Estimated by a model fitted to DFT

calcium fluoride in Fm-3m, No. 225, copper interstitial migration, fluorite-type, net charge 0; surrogate HSE06; migration barrier 1.17 eV
aluminum nitride, tin substitutional on aluminum complexed with a beryllium substitutional on aluminum; ML-HSE06; pair binding energy for Be_Al^{1-} + Sn_Al^{1+} ⇌ (Be_Al-Sn_Al)^{0} (positive means attraction) 0.7 eV
boron nitride in P63/mmc, No. 194, chromium interstitial migration, hexagonal, net charge 0; ML-r²SCAN; migration barrier 0.25 eV
wurtzite ZnO in P63mc, P on Zn's site next to interstitial Cr; ML-HSE06 (remark: shallow levels aren't counted); (3+/4+) thermodynamic transition level above the valence band edge 0.78 eV
CuAu-I ordered InGaAs2 in P-4m2, No. 115, lanthanum substitutional on indium complexed with a beryllium substitutional on gallium, alloy with ordered site occupancy; surrogate HSE06; pair binding energy for Be_Ga^{1-} + La_In^{0} ⇌ (Be_Ga-La_In)^{1-} (positive means attraction) 0.09 eV
HfZrO4 in Pc, B on Zr's site next to Se on O's site, an ordered alloy; ML-HSE06; pair binding energy for B_Zr^{1+} + Se_O^{6+} ⇌ (B_Zr-Se_O)^{7+} (positive means attraction) 4.6 eV
hafnia in P21/c, No. 14, barium interstitial migration, monoclinic, doubly positive; ML-HSE06; migration barrier 2.2 eV
β-gallium(III) oxide, zirconium substitutional on gallium complexed with a rhenium substitutional on gallium; ML-estimated HSE06; pair binding energy for Re_Ga^{0} + Zr_Ga^{1+} ⇌ (Re_Ga-Zr_Ga)^{1+} (positive means attraction) 0.15 eV